Formula, Symmetry, Theory, Electron effective mass [mₑ]
Ba3Sc3Ti4NbO18, R3m, ML-r2SCAN, 2.6
K2Bi2ZnS5, "Immm, #71", ML-r2SCAN+rVV10, 0.3
Cu11Ca4O15, "Pm, #6", ML-r2SCAN, 3
Na3LaTa4O12F2, "R-3m, #166", ML-r2SCAN, 0.8
Rb2Ti2O3Se2, "C2/m, #12", ML-r2SCAN, 3
AuCaF4, I4/mcm, ML-r2SCAN, 24
AlGe3N5, "P6_3/mcm, #193", ML-r2SCAN, 0.3
SrMn2O8, "P-3, #147", ML-r2SCAN+U+rVV10, 4
Sr4Nb3O10(NO4), P1, ML-r2SCAN, 3
Np(BH4)3, Fm-3c, ML-r2SCAN, 14
CsTi2Br7, P21/m, ML-r2SCAN+U+rVV10, 12
MgY2PtO6, "P2_1/c, #14", ML-r2SCAN, 2.7
Sr2VO3(PO4), "Cm, #8", ML-r2SCAN, 9
BaLaScZrO6, "Pc, #7", ML-r2SCAN, 1.2
Rb2(H6TeO6)(SeO4), P21/c, ML-r2SCAN, 0.7
RbKAgP, "P2_1/m, #11", ML-r2SCAN+rVV10, 0.4